Surrogate-model predictions

We ran surrogate r²SCAN+rVV10 on a CrB-type NiB (111)/tetragonal MgH2 (100) junction (remark: this method failed a lab check: work of separation) and found that its work of separation is 1.6 J/m².